Calculated results with some random noise added

aluminum nitride, Mo_i diffusion, doubly positive, unpaired electrons: 2 by approximate DFT-r2SCAN => migration energy in the (0 0 1) plane 2.41 eV
Si3N4 [P63/m], Sb migration by the interstitial mechanism, β-phase, charge -1 by approximate DFT-r2SCAN => [0 0 1] migration barrier 0.15 eV
4H-silicon carbide, Ge_i diffusion, net charge 0 by approximate DFT-HSE06 => migration energy in the (0 0 1) plane 1.95 eV
silicon, Sn_Si-N_Si by approximate DFT-HSE06 => ε(0/-) − E_v 1.37 eV
cadmium telluride, In_Cd-Cl_Te by approximate DFT-HSE06 => pair binding energy for neutral pair from neutral constituents (positive = bound) 0.77 eV
monoclinic hafnium oxide [P2_1/c, No. 14], Zr_Hf-La_Hf by approximate DFT-HSE06 => ε(0/-) − E_v 0.85 eV
beta-gallium oxide [C2/m, No. 12], N_O-Li_Ga by approximate DFT-HSE06 => ε(2+/+) − E_v 2.69 eV
magnesium oxide, Vac_O-B_Mg by approximate DFT-HSE06 (remark: B_Mg–v_O can rearrange into a lower defect) => E_c − ε(0/-) 0.16 eV
monoclinic zirconia [P2_1/c, No. 14], Nb_Zr-Mg_Zr by approximate DFT-HSE06 (remark: the host may rearrange around Mg_Zr–Nb_Zr(+2); the host may rearrange around Mg_Zr(+1)) => pair binding energy for Mg_Zr^{•} + Nb_Zr^{•} ⇌ (Mg_Zr-Nb_Zr)^{••} (positive = bound) 0.43 eV
θ-alumina, vacancy-mediated magnesium diffusion on the aluminum sublattice, net charge -4 by approximate DFT-r2SCAN => [0 1 0] migration barrier 2.67 eV
anatase titanium dioxide, He_i diffusion, net charge 0 by approximate DFT-HSE06 => ΔE_m for 3D migration 0.12 eV
germanium, Vac_Ge-Bi_Ge by approximate DFT-HSE06 => pair binding energy for Bi_Ge^{•} + Vac_Ge′′ ⇌ (Bi_Ge-Vac_Ge)′ (positive = bound) 1.5 eV
cuprite (cuprous oxide), H_i-Zn_Cu by approximate DFT-HSE06 => ε(0/-) − E_v 1.88 eV
wurtzite GaN [P63mc], C on N's site next to C on N's site by approximate DFT-HSE06 => ε(2+/-) − E_v 1.52 eV
hafnon (hafnium silicate), Ti_Hf-Al_Si by approximate DFT-HSE06 => pair binding energy for Al_Si^{•} + Ti_Hf^{•} ⇌ (Al_Si-Ti_Hf)^{••} (positive = bound) 0.22 eV
indium phosphide, O_P-Be_In by approximate DFT-HSE06 => pair binding energy for neutral pair from neutral constituents (positive = bound) 2.45 eV